Machine-learning estimates, not calculations

Fm-3m Co2FeSi(110) on Pm-3m YPd3(111); estimated r2SCAN+rVV10; separation work 3.38 J m⁻²
cubic Mg3NF3(100)/tetragonal CdSnAs2(100); estimated r2SCAN+rVV10; separation work 0.47 J m⁻²
orthorhombic ScSi(010)/tetragonal Y2BiO2(001); estimated r2SCAN+rVV10; separation work 1.69 J m⁻²
V-ended V2AlC(0001)–Ta(110) interface; estimated r2SCAN+rVV10 (remark: this method has passed no lab check, and failed one on pairs that react); ideal work of separation (W_sep) 5.21 J m⁻²
rutile-type GeO2(110)–Ca(001) interface; estimated r2SCAN+rVV10 (remark: this method failed a lab check: a work of adhesion's change between two substrates); ideal work of separation (W_sep) 2.59 J m⁻²
tetragonal BaNb7O9(001)/cubic CaSe(100); estimated r2SCAN+rVV10 (remark: this method failed a lab check: work of separation); separation work 1.32 J m⁻²
Sr(111) on Mo2C(110) (ζ-Fe2N structure); estimated r2SCAN+rVV10 (remark: this method has passed no lab check, and failed one on pairs that react); ideal work of separation (W_sep) 2.26 J m⁻²
L12 HfIr3(111)/CsCl-type YbPd(111); estimated r2SCAN+rVV10; separation work 3.22 J m⁻²
orthorhombic YGe(001)/antiperovskite Ti3AlN(100); estimated r2SCAN+rVV10; separation work 2.3 J m⁻²
monoclinic CuAl(001)/PbFCl-type LaSF(001); estimated r2SCAN+rVV10 (remark: this method failed a lab check: work of separation); separation work 1.14 J m⁻²
P42/mnm SnO2(100) on F-43m LiZnN(100); estimated r2SCAN+rVV10; separation work 1.14 J m⁻²
Cmcm SnSe(010) on P4/nmm NdSF(001); estimated r2SCAN+rVV10; separation work 0.36 J m⁻²
body-centered tetragonal In(101)/tetragonal Sn(110); estimated r2SCAN+rVV10; separation work 1.07 J m⁻²
cubic ScPt(110)/L21 Co2FeAl(110); estimated r2SCAN+rVV10; separation work 3.5 J m⁻²
Cmcm YGe(111) on Pm-3m CoAl(111); estimated r2SCAN+rVV10; separation work 3.3 J m⁻²
monoclinic Pt3Si(10-1)/cubic Fe(110); estimated r2SCAN+rVV10; separation work 3.97 J m⁻²
trigonal SiTe2(0001)/trigonal GaAsO4(0001); estimated r2SCAN+rVV10 (remark: this method failed a lab check: work of separation); separation work 0.4 J m⁻²
cubic SrHg(100)/Cu3Au-type PaIr3(110); estimated r2SCAN+rVV10; separation work 3.05 J m⁻²
SnO2(110)–NiAl(110) interface; estimated r2SCAN+rVV10 (remark: this method failed a lab check: a work of adhesion's change between two substrates); ideal work of separation (W_sep) 1.76 J m⁻²
rock-salt InTe(111)/fcc Au(100); estimated r2SCAN+rVV10; separation work 1.69 J m⁻²
Ta-ended ε-TaN-type TaN(0001)–La(001) interface; estimated r2SCAN+rVV10 (remark: this method has passed no lab check, and failed one on pairs that react); ideal work of separation (W_sep) 3.57 J m⁻²
Fm-3m CaSe(100) on I-42m Ag2BaGeS4(001); estimated r2SCAN+rVV10; separation work 0.41 J m⁻²
TaN-ended Ta2N(−12−11)–Ir(001) interface; estimated r2SCAN+rVV10 (remark: this method has passed no lab check, and failed one on pairs that react); ideal work of separation (W_sep) 6.02 J m⁻²
cubic FeCo(110)/δ-Ni2Si(100); estimated r2SCAN+rVV10; separation work 4.2 J m⁻²